Estimated by a model fitted to DFT

With ML-r2SCAN+rVV10, we obtain for Zr3Al3C5(0001) [P63/mmc] on a BaCu2O2(100) [I41/amd] substrate (remark: this method failed a lab check: work of separation) a work of separation of 2.4 J/m².
Calculations on P4/mmm K2PdCl4(100) on R-3m Bi2Se3(0001) with ML-r2SCAN+rVV10 yield a work of separation of 0.2 J/m².
Calculations on Ba4Sb2O(101) [I4/mmm] on a RbSmS2(10-14) [R-3m] substrate with ML-r2SCAN+rVV10 yield a work of separation of 0.6 J/m².
With ML-r2SCAN+rVV10, we obtain for Pa-3 FeS2(100) on I-42d ZnGeP2(100) a work of separation of 1.2 J/m².
Calculations on Pb(001) bonded to CdF2(110) with ML-r2SCAN+rVV10 (remark: this method failed a lab check: a work of adhesion's change between two substrates) yield a work of separation of 0.6 J/m².
Calculations on Mo5Ge3(101) [I4/mcm] on a Cr2O3(01-12) [R-3c] substrate with ML-r2SCAN+rVV10 (remark: this method failed a lab check: work of separation) yield a work of separation of 2.3 J/m².
With ML-r2SCAN+rVV10, we obtain for NiSb2(101) [Pnnm] on a Rh(110) [Fm-3m] substrate a work of separation of 3.2 J/m².
Calculations on Ti5Te4(110) [I4/m] on a Ra(110) [Im-3m] substrate with ML-r2SCAN+rVV10 yield a work of separation of 0.8 J/m².
With ML-r2SCAN+rVV10, we obtain for Cu(111) bonded to RuO2(101) (remark: this method has passed no lab check, and failed one on pairs that react) a work of separation of 1.9 J/m².
With ML-r2SCAN+rVV10, we obtain for P6/mmm NbAu2(10-11) on I4/mmm Bi2O2Te(112) (remark: this method failed a lab check: work of separation) a work of separation of 1.4 J/m².
With ML-r2SCAN+rVV10, we obtain for Al(001) bonded to Ni2Si(210) (remark: this method has passed no lab check, and failed one on pairs that react) a work of separation of 3.2 J/m².
With ML-r2SCAN+rVV10, we obtain for Nb3Te4(10-10) [P63/m] on a BiGaO3(001) [Pcca] substrate (remark: this method failed a lab check: work of separation) a work of separation of 1 J/m².
Calculations on Pm-3m LaPb3(100) on Pm-3m RbCaF3(100) with ML-r2SCAN+rVV10 (remark: this method failed a lab check: work of separation) yield a work of separation of 0.6 J/m².
With ML-r2SCAN+rVV10, we obtain for Pr(0001) [P63/mmc] on a LaVO4(001) [P21/c] substrate (remark: this method failed a lab check: work of separation) a work of separation of 1.6 J/m².
With ML-r2SCAN+rVV10, we obtain for P63/mmc Sr(10-10) on P6222 NbGe2(10-11) a work of separation of 2.1 J/m².
Calculations on ScPt3(111) [Pm-3m] on a Tc(0001) [P63/mmc] substrate with ML-r2SCAN+rVV10 yield a work of separation of 5 J/m².